Within an ML model of a dielectric-dependent hybrid+SOC, the interface of sodium niobate with lead titanate grown on SrHfO3(001) (remark: this method failed a lab check) is found to have a conduction-band offset (PbTiO3 minus NaNbO3) of 0.18 eV. Within ML-r²SCAN, the rubidium zinc tin sulfide Rb2ZnSnS4 (space group I-42m) is found to have an optical dielectric constant calculated with r2SCAN of 4.29. Within ML-r2SCAN+rVV10, the potassium tin telluride K2SnTe2 (space group Cmc2_1) is found to have an effective mass of electrons of 0.42 m₀. Within ML-r²SCAN, a crystalline yttrium gate electrode on zirconia (remark: a learned potential made the glass; this method failed a lab check) is found to have an EWF of 3.51 eV. Within ML-GGA-PBEsol, Mn12Zr4Si5Te15Se4 (space group P-42_1m) is found to have a bulk elastic modulus of 32.4 GPa. Within ML-r²SCAN, a-Fe62B21P17 (remark: a learned potential made the glass) is found to have a formation energy E_f of -0.08 eV/atom. non-crystalline In2O3–ZrO2–Al2O3 (41.9 mol% In2O3, 38.7 mol% ZrO2, 19.4 mol% Al2O3) was studied in ML-r2SCAN+rVV10 (remark: a learned potential made the glass), where its formation energy E_f equals -2.60 eV/atom. the interface of β-(InxGa1−x)2O3 (x = 0.125) with β-(AlxGa1−x)2O3 (x = 0.375) grown on β-In0.25Ga1.75O3(001) was studied in an ML model of a dielectric-dependent hybrid+SOC (remark: this method failed a lab check), where its valence-band offset (β-In0.25Ga1.75O3 minus β-Al0.75Ga1.25O3) equals 0.01 eV. Within ML-r²SCAN, a VNi2/diamond(001) Schottky junction is found to have an interfacial energy σ of 3.53 J m⁻². MnLi2SiSe4 (space group Pmn2_1) was studied in ML-HSE, where its predicted energy gap equals 3.30 eV. Within ML-r2SCAN+rVV10, the iron niobium telluride FeNbTe2 (space group P2_1/c) is found to have a plasma energy of 1.24 eV. Within ML-r²SCAN, BeNaAsO4 (space group I-4) is found to have an effective mass of electrons of 0.55 m₀. YTeSe(111) surface (space group P4/nmm) was studied in ML-r2SCAN+rVV10, where its surface energy equals 0.48 J m⁻². non-crystalline Te63Ge23Sb14 was studied in ML-r2SCAN+D3 (remark: a learned potential made the glass), where its energy of formation equals 0.03 eV/atom. a ScCo/O-terminated diamond(111) Schottky junction was studied in ML-r2SCAN with HSE06 band edges (remark: this method failed a lab check), where its electron barrier height equals 3.98 eV. Within ML-r²SCAN, the Ba-Au-In compound BaAu5In (space group I-4m2) is found to have a shear modulus μ of 18.5 GPa. Within ML-HSE, amorphous Si44Al43La13 oxide (remark: a learned potential made the glass) is found to have a predicted electronic band gap taking tail states into account of 5.59 eV. KPrSe2O8 (space group P4bm) was studied in ML-r²SCAN, where its effective mass of holes equals 5.7 m₀. Within ML-r²SCAN, a Ni3Sn4/diamond(111) Schottky junction is found to have an interfacial energy σ of 3.67 J m⁻². A (011)-oriented surface of indium hafnium phosphide InHf3P2 (space group P1) was studied in ML-r²SCAN, where its surface energy equals 1.49 J m⁻². The (111) surface of RuBi4 (space group Fddd) was studied in ML-r2SCAN+rVV10, where its surface energy equals 0.50 J m⁻². Within ML-r2SCAN+rVV10 with HSE06 band edges, alumina(0001) [R-3c] on top of zinc telluride (111)B [F-43m] is found to have a valence-band offset (Al2O3 minus ZnTe) of -2.21 eV. Ba7VB6O18 (space group R-3) was studied in ML-r2SCAN+U, where its bulk elastic modulus equals 70 GPa. Within ML-r2SCAN+rVV10, InLiTeSe (space group P321) (remark: without LO-TO splitting) is found to have a highest Γ-point phonon frequency of 347 cm^-1. the Mg-Ta-Pt compound MgTaPt2 (space group Pmm2) was studied in ML-r²SCAN, where its bulk elastic modulus equals 188 GPa. molybdenum disulfide (0001) [R3m] on BaSiN2(010) [Cmce] was studied in ML-r2SCAN+rVV10 (remark: this method failed a lab check), where its work of separation equals 0.54 J m⁻². Within ML-HSE, Al2GeS4(201) surface (space group C2/m) (from the bulk band edges) is found to have a valence band maximum below the vacuum level of 5.61 eV. the strontium tantalum chromium silicide Sr4Ta3Cr9Si4 (space group P3m1) was studied in ML-r²SCAN, where its ΔEf equals -0.08 eV/atom. the manganese molybdenum oxide Mn4MoO8 (space group Pc) was studied in ML-PBE0, where its ΔEf equals -1.93 eV/atom. Within ML-r2SCAN+rVV10, non-crystalline C67H19W14 (density 2.129 g/cm³) (remark: a learned potential made the glass) is found to have a Young's modulus (Y) of 207 GPa. HfV on amorphous Al2O3 with 2 O/nm² between them was studied in ML-r²SCAN (remark: a learned potential made the glass; this method failed a lab check), where its EWF equals 3.58 eV. A (013)-oriented surface of strontium mercury cadmium phosphide SrHgCdP2 (space group P2_1/m) was studied in ML-GGA-PBEsol, where its valence band maximum below the vacuum level equals 4.08 eV.